* Ca2RhNbO6 (P21/c, No. 14), F dopant on an O site (FO): an ML model of the study of a defect (r2SCAN, against HSE06's band edges) (remark: further charges may be stable) defect's formation energy in mid-gap, under the growth that favours it 1.07 eV
* Bi2OS2 (P4/nmm, No. 129), H interstitial (H_i): an ML model of the study of a defect (r2SCAN+rVV10, against HSE06's band edges) (remark: further charges may be stable) defect's formation energy in mid-gap, under the growth that favours it 0.53 eV
* Sr8PtSi2O14 (C2, No. 5), Al dopant on a Si site (AlSi), optimal growth conditions for forming the defect: ML-r2SCAN with HSE06 band edges (remark: further charges may be stable) formation energy with Fermi level in mid gap -0.85 eV
* BaAg2GeSe4 (I222), La on Ba's site, in the growth that favours it most: ML-r2SCAN+rVV10 with HSE06 band edges (remark: further charges may be stable) formation energy with Fermi level in mid gap 1.15 eV
* SrVO2(SeO3)F (Pbca, No. 61), F-on-O antisite (F_O), optimal growth conditions for forming the defect: ML-r2SCAN with HSE06 band edges (remark: further charges may be stable) formation energy with Fermi level in mid gap 0.50 eV
* ordered Hg0.5Zn0.5Br2 (I-4, No. 82), Se dopant on a Br site (SeBr): an ML model of the study of a defect (r2SCAN+rVV10, against HSE06's band edges) (remark: further charges may be stable) defect's formation energy in mid-gap, under the growth that favours it 1.29 eV
* Ca4SnTe5 (P-3m1, No. 164), vacancy on the Ca sublattice (VCa), optimal growth conditions for forming the defect: ML-r2SCAN with HSE06 band edges (remark: further charges may be stable) formation energy with Fermi level in mid gap -0.40 eV
* GaBAs2 (R3m, No. 160), native As interstitial (As_i), optimal growth conditions for forming the defect: ML-r2SCAN+rVV10 with HSE06 band edges (remark: further charges may be stable) formation energy with Fermi level in mid gap 4.49 eV
* Na3CaMg5Al3P8 (P1, No. 1), F interstitial (F_i): an ML model of the study of a defect (r2SCAN, against HSE06's band edges) (remark: further charges may be stable) defect's formation energy in mid-gap, under the growth that favours it 1.22 eV
* LiY6Al3S14 (P3, No. 143), O dopant on a S site (OS), optimal growth conditions for forming the defect: ML-r2SCAN+rVV10 with HSE06 band edges (remark: further charges may be stable) formation energy with Fermi level in mid gap 1.07 eV
* SrAlSbSe (R3m, No. 160), Fe dopant on an Al site (FeAl), optimal growth conditions for forming the defect: ML-r2SCAN+rVV10 with HSE06 band edges (remark: further charges may be stable) formation energy with Fermi level in mid gap 1.22 eV
* Ag2BeSiS4 (I-4), interstitial Co: an ML model of the study of a defect (r2SCAN, against HSE06's band edges) (remark: further charges may be stable) defect's formation energy in mid-gap, under the growth that favours it 2.49 eV
* Bi2Ge4O11 (C2/c, No. 15), vacancy on the Ge sublattice (VGe), optimal growth conditions for forming the defect: ML-r2SCAN with HSE06 band edges (remark: further charges may be stable) formation energy with Fermi level in mid gap 3.95 eV
* ordered Bi2Se1.5S1.5 (Pmc21, No. 26), Cu dopant on a Bi site (CuBi), optimal growth conditions for forming the defect: ML-r2SCAN+rVV10 with HSE06 band edges (remark: further charges may be stable) formation energy with Fermi level in mid gap 0.90 eV
* In4GeS4 (Pa-3, No. 205), Ga dopant on a Ge site (GaGe): an ML model of the study of a defect (r2SCAN, against HSE06's band edges) (remark: further charges may be stable) defect's formation energy in mid-gap, under the growth that favours it 0.92 eV
* Lu3SbO3 (P-4m2, No. 115), Sb-on-O antisite (SbO), optimal growth conditions for forming the defect: ML-r2SCAN with HSE06 band edges (remark: further charges may be stable) formation energy with Fermi level in mid gap 2.80 eV
* Ag2CdSnTe3S (Cm), interstitial Ni: an ML model of the study of a defect (r2SCAN+rVV10, against HSE06's band edges) (remark: further charges may be stable) defect's formation energy in mid-gap, under the growth that favours it 1.66 eV
* As4P2O9 (P21/c, No. 14), As-on-O antisite (AsO), optimal growth conditions for forming the defect: ML-r2SCAN+rVV10 with HSE06 band edges (remark: further charges may be stable) formation energy with Fermi level in mid gap 2.43 eV
* ScOF (Pnma, No. 62), Na interstitial (Na_i): an ML model of the study of a defect (r2SCAN, against HSE06's band edges, with one trapped carrier's self-interaction removed) (remark: further charges may be stable) defect's formation energy in mid-gap, under the growth that favours it 1.30 eV
* Ag2GeTe2S (Cmc21, No. 36), H interstitial (H_i), optimal growth conditions for forming the defect: ML-r2SCAN+rVV10 with HSE06 band edges (remark: further charges may be stable) formation energy with Fermi level in mid gap 1.28 eV
* NbOF3 (Cmcm, No. 63), Na interstitial (Na_i), optimal growth conditions for forming the defect: ML-r2SCAN+rVV10 with HSE06 band edges (remark: further charges may be stable) formation energy with Fermi level in mid gap -1.63 eV
* Ca9CdO10 (Cmmm), Cd on Ca's site, in the growth that favours it most: ML-r2SCAN with HSE06 band edges (remark: further charges may be stable) formation energy with Fermi level in mid gap 0.19 eV
* CdIn2GeAs4 (I-42m), Zr on Cd's site, in the growth that favours it most: ML-r2SCAN+rVV10 with HSE06 band edges (remark: further charges may be stable) formation energy with Fermi level in mid gap 1.73 eV
* Ba2Ta2O7 (Cmcm, No. 63), Ac interstitial (Ac_i): an ML model of the study of a defect (r2SCAN, against HSE06's band edges) (remark: further charges may be stable) defect's formation energy in mid-gap, under the growth that favours it -1.98 eV